Estimated by a model fitted to DFT

| Compound | Space group | Case | Method | Remark | (0/1−) acceptor level below the conduction band [eV] |
|---|---|---|---|---|---|
| hexagonal La2O3 | P-3m1 | Zr_{La}-Ti_{La} complex | ML-estimated HSE | shallow levels aren't counted | 0.49 |